However they are worded, all statements below give machine-learned estimates of the named method's results, not calculations or measurements. Some random noise has been added.

Checked the estimated hybrid DFT (HSE06) binding energy (positive if they attract) (between neutral defects) for N on O's site next to Si on O's site in cubic Sc2O3 (Ia-3) and got about 1.8 eV.
The short answer is that the estimated hybrid DFT (HSE06) pair binding energy (energy released on pairing) for neutral defects for an interstitial chromium atom paired with substitutional hafnium on the cadmium site in zinc-blende cadmium(II) telluride (F4̄3m) is 0.9 eV.
For a vacancy of Si next to interstitial Fe in Si2N2O (Cmc21), estimated hybrid DFT (HSE06) gives the binding energy of the complex for neutral defects (> 0 is attractive) as 10.5 eV.
Our estimated hybrid DFT (HSE06) estimate of the complex binding energy (neutral defects, positive if bound) for the Ca-Pt pair (CaMo–PtMo) in 2H-MoS$_{2}$ is about 0.83 eV.
At the estimated hybrid DFT (HSE06) level, the binding energy (positive if they attract) (between neutral defects) for a pair made of substitutional gallium and a titanium interstitial defect (Ga_C–Ti_i) in C (carbon) (#227) is 5.68 eV.
With estimated hybrid DFT (HSE06), the binding energy of the complex for neutral pair from neutral constituents (energy cost of separating the pair) for the Li_Zr–Co_i center in monoclinic ZrO2 (P21/c, #14) is 6.22 eV.
The estimated hybrid DFT (HSE06) data give the binding energy (positive if they attract) (between neutral defects) for the (Nb_{Cu} + Ptᵢ) complex in cuprite dicopper oxide as 3.0 eV.
Note that the estimated hybrid DFT (HSE06) complex binding energy (neutral pair from neutral constituents, energy cost of separating the pair) for the Ruᵢ–Cl(S) center in tungstenite (WS₂) (P6₃/mmc, No. 194) is about -0.21 eV.
Based on estimated hybrid DFT (HSE06), the association energy (neutral pair from neutral constituents, energy cost of separating the pair) for a N–Au defect pair (N_Te–Auᵢ) in CdTe is estimated at about 1.1 eV.
